# Approximate values from a learned model for real and hypothetical materials

an ML model of the study of a defect (r2SCAN+rVV10, against HSE06's band edges, with one trapped carrier's self-interaction removed) run on Ba3ScBi3 [Cmce], cobalt on the scandium site (remark: further charges may be stable) finished: defect formation energy E_f (EF at midgap, most favorable chemical potentials) = 1.70 eV
ML-DFT-r2SCAN run on Lu2U2InTc13 [Ibam] finished: G-modulus = 39.7 GPa
ML-DFT-r2SCAN run on Cu3NbTeSe2S [P-3] (remark: without LO-TO splitting) finished: highest phonon wavenumber at q = 0 (without LO–TO splitting) = 410 cm⁻¹
ML-r2SCAN+rVV10 run on MoP(10-11)/Cr2O3(01-12) (remark: this method failed a lab check) finished: interface separation energy = 1.92 J/m2
ML-r2SCAN+rVV10 run on C14H12CdO7 [Ima2] finished: hole eff. mass = 8.0 mₑ
ML-DFT-r2SCAN run on amorphous Al75C14N11 at 2.215 g/cm³ (remark: a learned potential made the glass) finished: DC dielectric constant = 15.1
ML-HSE06 on a learned potential's paths run on K2Zn3S4 [C2], V_K migration, ion charge: 2, path: the easiest finished: migration energy = 0.54 eV
ML-DFT-HSE06 run on Al2BP [I-42d], (101) slab, from the bulk band edges finished: IP = 5.20 eV
ML-DFT-r2SCAN run on Na2(NO2)(NO3) [C2] finished: r2SCAN electronic dielectric constant = 2.20
ML-DFT-r2SCAN run on omega-phase Ti, Cu at infinite dilution finished: E_sol relative to the pure solute element = 0.43 eV
ML-r2SCAN+U and HSE06 run on NaFeMo2O8 [P-3] finished: static dielectric constant ε0 = 9.8
ML-DFT-PBEsol run on ErNbSi [P4/nmm], (110) slab finished: surface energy γ = 1.80 J/m2
ML-DFT-r2SCAN run on Mn2Fe3Rh [R-3m] finished: Drude plasma frequency = 3.34 eV
ML-r2SCAN+rVV10 run on InGaAs2(100) [zincblende (110)]/AgGaTe2(101) (remark: this method failed a lab check) finished: interface separation energy = 0.54 J/m2
ML-r2SCAN+rVV10 with HSE06 band edges run on Ba2NF(10-14)/Ag2BaSnSe4(010) heterostructure finished: VBO (Ba2NF relative to Ag2BaSnSe4) = -0.01 eV
ML-DFT-HSE06 run on CsLiGaF5 [C2/c] finished: estimated VBM–CBM gap = 8.33 eV